Wherever a method is named below, the value is a machine-learned estimate of what it would give, not a calculation or measurement. Some random noise has been added.

Evaluating the segregation energy (energy change on moving the dopant from inside the semiconductor to its most stable interface site) for an interface between NiAs2 and Si(001) containing the Pd_i defect (remark: an idealized interface) with ML-r2SCAN gives -1.67 eV.
The value we adopt for the ML-r2SCAN interfacial dopant segregation energy of Ni2Ge on Si(110) with Sn on a host lattice site at the interface (remark: an idealized interface) is about 0.0 eV.
We report the ML-r2SCAN segregation energy for a single Zr interstitial at the buried interface of Hf3Si2 (U3Si2 type)-covered Si(001) (remark: an idealized interface) as about -2.7 eV.
Turning to an interface between Lu and SiGe(110) containing substitutional Bi on the Si site (remark: an idealized interface), the ML-r2SCAN interface segregation energy (referenced to the dopant inside the semiconductor, negative if the best interface site attracts it) amounts to -1.0 eV.
Using ML-r2SCAN, we find that the interfacial dopant segregation energy for an interstitial B atom at an interface site in the Mo2B/Si(001) stack (remark: an idealized interface) is -3.01 eV.
For the interfacial segregation energy for the As-on-Si substitution at the SiGe(001) face beneath a layer of HfSi2 (remark: an idealized interface), the ML-r2SCAN value is -2.3 eV.
Q: What is the ML-r2SCAN bulk-to-interface transfer energy (dopant energy at the best interface site minus that in the semiconductor) for an interface between BaSi6 and Si(001) containing the As_Si substitutional defect (remark: an idealized interface)? A: -1.1 eV.
Evaluating the interface segregation energy for Ta at an interstitial site at the junction of Mg and Si(111) (remark: an idealized interface) with ML-r2SCAN gives -1.02 eV.
The ML-r2SCAN data give the segregation energy per atom (most stable interface position minus a position inside the semiconductor) for an interstitial Pd atom at the boundary between Si(110) and a film of Zr3Au (remark: an idealized interface) as -2.3 eV.
As for an interface between TaGe2 and Si(001) containing an extra Nb atom between lattice sites (remark: an idealized interface), the segregation energy (best interface site versus semiconductor bulk, negative values favour pile-up) with ML-r2SCAN comes out at about -2.7 eV.
